Machine-learned estimates follow: all values approximate what the named method would give, and none is a calculation or measurement. Some random noise has been added.

For the work of separation after relaxation for Al(111) on calcium hexaboride-type LaB6(111) with O at 2/3 monolayer coverage between them (remark: not checked against measurements), the estimated r²SCAN value is 0.09 J m⁻².
Note that the estimated r²SCAN film-substrate work of separation (including relaxation, with the impurity remaining on the surface where it is more stable) for Ag(111) on orthorhombic perovskite-type LaGaO3(010) with a sheet density of 7.7e14 S atoms per cm² trapped beneath the film (remark: not checked against measurements) is about 0.6 J m⁻².
The binding energy Eb (neutral pair from neutral constituents, > 0 is attractive) that estimated HSE assigns to a Cl interstitial defect paired with a Li interstitial defect in diamond-cubic Ge (Fd-3m) is 0.03 eV.
For a substitutional P atom sitting between the ScGe film and the Si(110) surface (remark: an idealized interface), estimated r²SCAN gives the interface segregation energy (referenced to the dopant inside the semiconductor, negative if the best interface site attracts it) as -1.30 eV.
Q: What is the estimated HSE binding energy (cost of moving the two defects far apart, all species neutral) for one Ti atom adsorbed on the sheet adjacent to an extra Nb atom on the monolayer in 1L-MoSe2? A: 2.73 eV.
The estimated HSE binding energy (positive if they attract) (between neutral defects) for O on Si's site next to Sn on Ge's site in zinc-blende SiGe (F-43m, an ordered alloy) is 1.2 eV.
As for the WSi2 (MoSi2 type)/Ge(100) heterointerface hosting substitutional C on the Ge site (remark: an idealized interface), the segregation energy (minimum dopant energy over interface sites minus its energy within the semiconductor) with estimated r²SCAN comes out at -1.1 eV.
Within the estimated HSE approximation, the complex binding energy (isolated defects minus complex) for neutral defects for Ni substituting for Si neighboring Au in an interstitial position in zincblende SiGe (F-43m, no. 216, ordered alloy structure) takes the value 1.26 eV.
The binding energy Eb (neutral pair from neutral constituents, energy released on pairing) for H_Si–Fe_i in zinc blende SiGe (F-43m, modeled as an ordered alloy), according to estimated HSE, is 2.8 eV.
As for the F_Te-Ti_Zn associate in ZnTe (zinc telluride), the pairing energy for neutral pair from neutral constituents (energy released on pairing) with estimated HSE comes out at 1.4 eV.
Estimated HSE binding energy (neutral defects, positive means attraction) for interstitial Li next to interstitial Mn in CaF2 (Fm-3m): 0.3 eV.
With the estimated HSE functional, the total neutral-cluster binding energy for a vacancy with one P and two Zn on neighbouring lattice sites in Si-I works out to 5.2 eV.
Method: estimated HSE; property: total binding energy (energy released on assembling the neutral cluster from isolated neutral defects); structure: a vacancy whose nearest neighbours include one Bi and three Te in Ge; value: 8.42 eV.
The table lists the estimated r²SCAN segregation energy (dopant energy at the best interface site minus that inside the semiconductor) for one F atom in an interstitial position at the Gd5Si3/Ge(111) interface (remark: an idealized interface) as -3.48 eV.
For substitutional Al where Nb3Rh (relaxed from COD 1538197) meets Si(100) (remark: an idealized interface), the segregation energy per atom (most stable interface position minus a position inside the semiconductor) expected from estimated r²SCAN is -1.7 eV.
For a system consisting of Pd on Ge's site next to interstitial Co in zinc-blende SiGe (F-43m, an ordered alloy), the estimated HSE binding energy for neutral pair from neutral constituents (energy cost of separating the pair) is 1.61 eV.
